Neural-network predictions for known or invented materials (not simulated directly)

[ML-DFT-r2SCAN] Hf₃Ti₃CoAg₁₀Te₁₀ (P-62m, #189): formation energy = -0.37 eV/atom
[ML-r²SCAN+U+rVV10] CsZn₂SiAsO₇ (R-3, #148), (01-12) slab: ionization potential = 5.73 eV